# Learned estimates of DFT results for materials that may not exist (not simulated directly)

Q: What does ML-r2SCAN give for Y₃Rh₂Pd (P6̄m2)?
A: The predicted band gap is 0.0 eV.

Task: estimate the ML-r2SCAN result for Mg3Pt20P6 (Fm-3m).
Answer: bulk modulus B 209 GPa

Task: estimate the ML-r2SCAN result for amorphous Co55Al45 oxynitride with 27% N (remark: a learned potential made the glass).
Answer: static dielectric constant 12

Task: estimate the ML-PBEsol result for the (101̄3) InRuTe₂ surface (P3̄m1).
Answer: E_vac − EF 4.4 eV